Cu<sub>2</sub>CdSiTe<sub>4</sub>(001) on hexagonal MoTe<sub>2</sub>(0001), coincidence cell 2 was studied in ML-r2SCAN+rVV10 with HSE06 band edges, where its valence band offset ΔE<sub>v</sub> (positive if lower in MoTe<sub>2</sub>) equals 0.63 eV.

Li<sub>2</sub>Te(110) on CuInS<sub>2</sub>(101) was studied in ML-r2SCAN+rVV10 with HSE06 band edges, where its valence band offset ΔE<sub>v</sub> (positive if lower in CuInS<sub>2</sub>) equals -0.32 eV.